# ML estimates for known or invented materials (not first-principles results)

Calculations on GaAs0.625P0.375/GaAs0.0625P0.9375 on GaP(001) with ML-HSE06 + spin-orbit coupling (remark: this method failed a lab check) yield a valence band offset E<sub>v</sub>(first layer) − E<sub>v</sub>(second layer) of 0.43 eV.
Calculations on the interface of Al<sub>0.625</sub>Ga<sub>0.375</sub>As<sub>0.875</sub>Sb<sub>0.125</sub> with GaAs on a (001) Al<sub>0.875</sub>Ga<sub>0.125</sub>P substrate with ML-HSE06 + spin-orbit coupling (remark: this method failed a lab check) yield a valence band offset E<sub>v</sub>(first layer) − E<sub>v</sub>(second layer) of -0.08 eV.
With ML-HSE06 + spin-orbit coupling, we obtain for the interface of SiGe (Ge fraction 0.40625) with Ge on a (001) Si<sub>0.75</sub>Ge<sub>0.25</sub> substrate (remark: this method failed a lab check) a valence band offset E<sub>v</sub>(first layer) − E<sub>v</sub>(second layer) of -0.64 eV.
With ML-HSE06 + spin-orbit coupling, we obtain for the interface of SiGe (Ge fraction 0.75) with SiGe (Ge fraction 0.9375) on a (001) Si substrate (remark: this method failed a lab check) a valence band offset E<sub>v</sub>(first layer) − E<sub>v</sub>(second layer) of -0.20 eV.